Estimated by a model fitted to DFT

Calculations on As on C's site next to Cl on C's site in 4H-SiC with estimated HSE06 (remark: shallow levels aren't counted) yield a transition level above valence band (+1/0) of 2.48 eV.

Calculations on Ba on Si's site next to interstitial Na in α-quartz SiO2 with estimated HSE06 (remark: shallow levels aren't counted) yield a 0/-1 thermodynamic level (from VBM) of 2.44 eV.

With ML-HSE06, we obtain for Ta substituting for Hf directly beside Si at a site normally held by O in ferroelectric orthorhombic HfO2 (remark: shallow levels aren't counted) a transition level for -4/-5 relative to the VBM of 5.67 eV.

Calculations on a nearest-neighbor pair of Mo replacing an Al atom and substitutional Ge on the Al sublattice in wurtzite AlN with ML-HSE06 (remark: shallow levels aren't counted) yield a +3/+2 charge-state transition energy above the VBM of 1.39 eV.